Estimates, from a fitted model

# ML-estimated volume resistivity [μΩ cm]; ML-estimated volume per atom [Å³]
GeH2Sc2 55, 13.11
Pr2AlPb 153, 29.0
ZrNi4Be 48.8, 11.98
Zr3C 105, 18.72
SrPd2Si 23.4, 20.6
TiPt2 37.2, 15.21
Nb3.17Ge0.83 [Pm-3n] 89, 17.34
InPt2.25Ni0.75 41.1, 15.22
Be3O 30.5, 7.77
La3Ir4Sn13 85, 23.3
Y0.1649La0.0051Ni4Sb11.64 61, 22.7
Rb4Eu2Cd5Co8As12 107, 22.2
Al6CoBi2 43.1, 20.2
Ni2GeMo [Fm-3m] 87, 12.57
NbMnCoGe 163, 13.30
RuPdCr [F-43m] 30.1, 13.79
BaPdMg2 40.0, 26.7
CsIn4 [I4/mmm] 34.9, 32.6
Nb3FeTe6 355, 24.3
VTe1.9S0.1 296, 24.1
Ti3Zn2SeN 95, 14.36
Ba0.25Ca0.75Bi3 90, 31.6
TbAgPb3 56, 26.3
Hf3Ca3N 48.7, 24.9
Ba11Co4Sn9 192, 34.5
Zr3SiC2 36.2, 14.82
CeAl1.8Ag0.2Ge2 65, 20.8
Ga0.01Co3B0.99 54, 9.54
Ni3O 36.1, 10.09
Zr4Pb2O 160, 20.0
KSnAu 54, 28.5
CeSiTi 165, 22.1